Estimated by a model fitted to DFT

rhombohedral barium hexafluorostannate (10-10)/hexagonal aluminum nitride (11-20) stack by estimated r2SCAN+rVV10 → work of separation 2 J/m²
Pnma Ir3Si4(100) on P4/mmm FePt(001) by estimated r2SCAN+rVV10 → work of separation 4.25 J/m²
strontium(001)/TiAl-terminated Ti3AlN(001) interface by estimated r2SCAN+rVV10 (remark: this method has passed no lab check, and failed one on pairs that react) → work of separation 1.2 J/m²
tetragonal TaMoN(001)/cubic strontium titanate (100) stack by estimated r2SCAN+rVV10 (remark: this method failed a lab check: work of separation) → work of separation 1.63 J/m²
hexagonal AuSn(10-10)/Chevrel-phase Mo3Te4(11-20) stack by estimated r2SCAN+rVV10 → work of separation 0.76 J/m²
body-centered tetragonal indium(110)/cubic calcium selenide (100) stack by estimated r2SCAN+rVV10 (remark: this method failed a lab check: work of separation) → work of separation 0.44 J/m²
orthorhombic dicobalt silicide (001)/rhombohedral barium hexafluorotitanate (10-10) stack by estimated r2SCAN+rVV10 (remark: this method failed a lab check: work of separation) → work of separation 0.41 J/m²
bcc sodium(100)/hexagonal cobalt(0001) stack by estimated r2SCAN+rVV10 → work of separation 1.34 J/m²